Approximate values from a learned model (not calculations):

Compound; Theory; Remark; Dens. [g cm⁻³]
amorphous Ti50Zn26Ag24 oxide; ML-r2SCAN+rVV10; a learned potential made the glass; 5.28
amorphous Si72B20Ta8 oxide; ML-r2SCAN+rVV10; a learned potential made the glass; 2.58
amorphous Zn58Sn21As21 oxide; ML-r2SCAN+rVV10; a learned potential made the glass; 5.60
melt-quenched amorphous Si-Te-O (cation ratio Si:Te = 70:30); ML-r2SCAN+rVV10; a learned potential made the glass; 3.37
amorphous Cr63Ge34Te3 oxide; ML-r2SCAN+rVV10; a learned potential made the glass; 4.02
melt-quenched amorphous Te-Ge-Sn (24 at.% Ge and 17 at.% Sn, balance Te); ML-r2SCAN+rVV10; a learned potential made the glass; 5.72
melt-quenched amorphous In-Ti-Al-Ga-O (cation ratio In:Ti:Al:Ga = 77:15:4:4); ML-r2SCAN+rVV10; a learned potential made the glass; 6.32
amorphous Co66B21Si13; ML-DFT (r2SCAN); a learned potential made the glass; 7.69
melt-quenched amorphous Se-Sb-B (21 at.% Sb and 20 at.% B, balance Se); ML-r2SCAN+rVV10; a learned potential made the glass; 4.43
melt-quenched amorphous B-Ni-Zr-Ir (28 at.% Ni, 21 at.% Zr and 9 at.% Ir, balance B); ML-DFT (r2SCAN); a learned potential made the glass; 8.34
amorphous Si54Hf46 oxide; ML-r2SCAN+rVV10; a learned potential made the glass; 5.24
amorphous Si41Al25Zr22Ti12 oxide; ML-r2SCAN+rVV10; a learned potential made the glass; 3.30